Predictions of a model fitted to DFT for materials that may not exist (not first-principles results).

## β-AlInₓGa₁₋ₓO₃ (x = 0.25)/β-Al₁.₅In₀.₂₅Ga₀.₂₅O₃ heterostructure grown on β-Ga₂O₃(001)
an ML model of a dielectric-dependent hybrid + spin-orbit coupling results
remark: this method failed a lab check
valence-band edge of β-AlIn₀.₂₅Ga₀.₇₅O₃ above that of β-Al₁.₅In₀.₂₅Ga₀.₂₅O₃: 0.16 eV

## β-(AlₓGa₁₋ₓ)₂O₃ (x = 0.125)/β-Al₁.₂₅In₀.₂₅Ga₀.₅O₃ heterostructure grown on β-Ga₂O₃(010)
an ML model of a dielectric-dependent hybrid + spin-orbit coupling results
remark: this method failed a lab check
valence-band edge of β-Al₀.₂₅Ga₁.₇₅O₃ above that of β-Al₁.₂₅In₀.₂₅Ga₀.₅O₃: 0.17 eV

## PbTiₓGe₁₋ₓO₃ (x = 0.25)/KNbO₃ heterostructure grown on LaAl₀.₅Ga₀.₅O₃(001)
an ML model of a dielectric-dependent hybrid + spin-orbit coupling results
remark: this method failed a lab check
valence-band edge of PbTi₀.₂₅Ge₀.₇₅O₃ above that of KNbO₃: 0.98 eV

## Sr0.5Ca0.5TiO3/CaZrO3 on KTaO3(001)
an ML model of a dielectric-dependent hybrid + spin-orbit coupling results
remark: this method failed a lab check
valence-band edge of Sr₀.₅Ca₀.₅TiO₃ above that of CaZrO₃: 0.72 eV